Properties predicted by machine learning for real and hypothetical materials (not first-principles results)

Co3Zr metallic glass was studied in ML-DFT (r2SCAN) (remark: a learned potential made the glass), where its density equals 8.18 g cm⁻³. Within an ML model of the study of adsorption in HSE06+D4 (starting from r2SCAN's structures), the (021) surface of Ac2TiSi2Au4 in Cmme is found to have a ΔE_ads(H2O) at the HSE06-D4 level of -0.91 eV. Within ML-RPBE, the NdSi2Sn2 (40-1) surface in C2/m is found to have an adsorption energy of atomic hydrogen at the GGA-RPBE level of -0.11 eV. Within ML-DFT (r2SCAN), the Ca2As2O9 (001) surface in C2/c (from the bulk band edges) is found to have an ionization energy of 7.50 eV. Within ML-r2SCAN with hybrid band edges, Ti0.9Sm0.1O1.95 on a GaN substrate (remark: a learned potential made the glass; this method failed a lab check; 4f levels left out) is found to have a conduction band offset (Ti0.9Sm0.1O1.95 relative to GaN) of 0.67 eV. R3m Ga3PO7(11-20) with an I4/mmm Ba2PbO4(110) overlayer was studied in ML-r2SCAN+rVV10 (remark: this method failed a lab check), where its work of separation W_sep equals 1.99 J m⁻². Within ML-r2SCAN+rVV10 with HSE06 band edges, the Br_Se defect in Rb2Se2 in P-62m (remark: further charges may be stable) is found to have a (+/0) charge transition level above the VBM of 0.53 eV. Within ML-hybrid DFT (HSE06), the N_As defect in GaLiSi2As4 in P1 (remark: further charges may be stable) is found to have a (0/−) charge transition level above the VBM of 1.58 eV. Within ML-r2SCAN+rVV10, I41/amd TiO2(112) with a C2/c SrGeO3(11-1) overlayer (remark: this method failed a lab check) is found to have a work of separation W_sep of 0.94 J m⁻². Within ML-r2SCAN+rVV10, P6/mmm AlB2(10-12) with a P63mc BeO(0001)A overlayer (remark: this method failed a lab check) is found to have a work of separation W_sep of 2.05 J m⁻². Si0.25Ge0.75/MgS on Si0.53125Ge0.46875(001) was studied in ML-HSE06 + spin-orbit coupling (remark: this method failed a lab check), where its valence band offset (Si0.25Ge0.75 relative to MgS) equals 2.53 eV. Within ML-r2SCAN+rVV10, the CrB-type VB(101)/Sb(0001) interface (remark: this method failed a lab check) is found to have a work of separation W_sep of 1.52 J m⁻². Ag3Na2S2Cl in R-3m was studied in ML-DFT (r2SCAN), where its bulk modulus equals 33.5 GPa. SrZrO3/KTaO3 on BaSnO3(001) was studied in an ML model of a dielectric-dependent hybrid + spin-orbit coupling (remark: this method failed a lab check), where its conduction band offset (KTaO3 relative to SrZrO3) equals -1.86 eV. the Ga3Zn2Sc3Lu (111) surface in P4/mmm was studied in ML-RPBE, where its adsorption energy of atomic carbon at the GGA-RPBE level equals 1.72 eV. TiInGeAsSe6 in R3 was studied in ML-optB88-vdW, where its E_form equals -0.52 eV per atom.